These notes report only estimates from a machine-learned model of what the named methods would give, not calculations or measurements. Some random noise has been added.

Entry for a Vac_Ge-Mg_Ge pair in zinc blende Si₀.₅Ge₀.₅ (ordered alloy): ML-DFT-HSE06 binding energy (positive if they attract) (between neutral defects) = 2.7 eV.
The ML-DFT-r2SCAN result for the best-site segregation energy of an interface between Ta2Si and Si(001) containing one Sn atom in place of a host Si atom (remark: an idealized interface) is about -0.3 eV.
Result for the H_O-Se_O associate in tetragonal TiSrO₃, ML-DFT-HSE06 level, E_bind (neutral defects, > 0 is attractive): 0.50 eV.
For a vacant site bordered by one S and two B in substitutional positions in diamond-cubic Ge (Fd-3m), the overall cluster binding energy (all species neutral, positive when more stable than the fully separated parts) at the ML-DFT-HSE06 level of theory is 2.47 eV.
For the relaxed separation energy per unit area of an overlayer of Al(111) on Ti-terminated Ti5Si3(0001) with 0.57 ML of Ti at the buried interface (remark: this method has passed no lab check, and failed one on pairs that react), ML-r²SCAN+rVV10 yields 3.1 J m-2.
Turning to a nearest-neighbor Moᵢ–Nb_Sc pair in cubic Sc₂O₃ (Ia-3, no. 206), the ML-DFT-HSE06 pair binding energy for neutral pair from neutral constituents (isolated defects minus complex) amounts to 0.86 eV.
Modelling an extra Pd atom between lattice sites sitting between the Sb film and the SiGe(110) surface (remark: an idealized interface) with ML-DFT-r2SCAN, one finds that the segregation energy per dopant atom is -0.85 eV.
The ML-r²SCAN+rVV10 data give the film-substrate work of separation (including relaxation, with the impurity remaining on the surface where it is more stable) for an interface holding 9.3e14 C atoms per square centimetre between Co(0001) and rutile-type TiO2(101) (remark: this method failed a lab check: a work of adhesion's change between two substrates) as 0.8 J m-2.
The ML-DFT-HSE06 number for the binding energy of the complex (neutral defects, > 0 is attractive) of N on As's site next to interstitial Ru in cubic BAs (F-43m) is 2.24 eV.
In the ML-DFT-r2SCAN description of an interstitial vanadium atom placed at the Yb (fcc)-on-Ge(111) interface (remark: an idealized interface), the solute segregation energy (energy with the dopant at its preferred interface site less that with it in the semiconductor) is -2.7 eV.
The solute segregation energy (energy with the dopant at its preferred interface site less that with it in the semiconductor) that ML-DFT-r2SCAN assigns to F at an interstitial site in the interfacial region of Zr2Si/Ge(111) (remark: an idealized interface) is -2.7 eV.
ML-DFT-r2SCAN interfacial segregation energy (energy at the preferred interface site, taking the semiconductor interior as zero) for a single Te atom replacing Ge sitting between the Zr5Si3 film and the Ge(110) surface (remark: an idealized interface): -2.4 eV.
